compound & space group & method & remark & highest-frequency Γ mode without LO–TO splitting [cm-1] \\
\hline
GaSr$_{2}$ & Fd$\bar{3}$m, #227 & ML-r2SCAN meta-GGA & without LO-TO splitting & 142 \\